Compound, Method, Remark, Barrier height Φ_Bn [eV]
Cr₃C₂(001) on KF(100), ML-r2SCAN+rVV10 with HSE06 band edges, this method failed a lab check, 1.98
Pm-3n W(100) on P63mc GaN(11-20), ML-r2SCAN+rVV10 with HSE06 band edges, this method failed a lab check, 0.92
HoMg(100) on Ag₄SiO₄(101), ML-r2SCAN+rVV10 with HSE06 band edges, this method failed a lab check; 4f levels left out, 0.31
Fm-3m Rh(110) on Pbcn CaNb2O6(010), ML-r2SCAN+rVV10 with HSE06 band edges, this method failed a lab check, 1.53
RuB₂(110) on Sc₂Si₂O₇(110), ML-r2SCAN+rVV10 with HSE06 band edges, this method failed a lab check, 1.85
LiPd(0001) on SrH₂(100), ML-r2SCAN+rVV10 with HSE06 band edges, this method failed a lab check, 1.56
Pm-3m YbPd(110) on P-43m Cu3NbSe4(110), ML-r2SCAN+rVV10 with HSE06 band edges, this method failed a lab check, 0.47
MnPt(001) on cubic CdSe(100), ML-r2SCAN+rVV10 with HSE06 band edges, this method failed a lab check, 0.35
FeCo(110) on Rb₂O(111), ML-r2SCAN+rVV10 with HSE06 band edges, this method failed a lab check, 2.04
HfC(100) on tetragonal PbTiO₃(100), ML-r2SCAN+rVV10 with HSE06 band edges, this method failed a lab check, 0.70
Ba₃SnO(100) on LuNbO₄(221̄), ML-r2SCAN+rVV10 with HSE06 band edges, this method failed a lab check, 0.68
Pt(100) on BaO₂(110), ML-r2SCAN+rVV10 with HSE06 band edges, this method failed a lab check, 1.85
Im-3m Nb(111) on P63/mmc GaSe(0001), ML-r2SCAN+rVV10 with HSE06 band edges, this method failed a lab check, 1.17
PtSi(101) on LiF(100), ML-r2SCAN+rVV10 with HSE06 band edges, this method failed a lab check, 5.58
Be(0001) on Mg₂Ge(110), ML-r2SCAN+rVV10 with HSE06 band edges, this method failed a lab check, -0.09
Cu(100) on AlSb(100), ML-r2SCAN+rVV10 with HSE06 band edges, this method failed a lab check, 1.12
YPd₃(111) on BiAlO₃(112̄0), ML-r2SCAN+rVV10 with HSE06 band edges, this method failed a lab check, 0.86
MoN(101̄0) on hexagonal CdS(0001)A, ML-r2SCAN+rVV10 with HSE06 band edges, this method failed a lab check, 0.26
SrSn(010) on CaSO₄(010), ML-r2SCAN+rVV10 with HSE06 band edges, this method failed a lab check, 1.50
Ti₃AlC₂(0001) on SnF₄(001), ML-r2SCAN+rVV10 with HSE06 band edges, this method failed a lab check, 0.03
CoSi₂(110) on Zn₂SnO₄(001) [spinel (100)], ML-r2SCAN+rVV10 with HSE06 band edges, this method failed a lab check, 0.12
"Co₂Si(101) on BaHfN₂(001), fit 2", ML-r2SCAN+rVV10 with HSE06 band edges, this method failed a lab check, 1.01
Pm(0001) on LiZnN(110), ML-r2SCAN+rVV10 with HSE06 band edges, this method failed a lab check; 4f levels left out, 0.27
Co₂MnSi(111) on La₂Si₂O₇(001), ML-r2SCAN+rVV10 with HSE06 band edges, this method failed a lab check, 2.81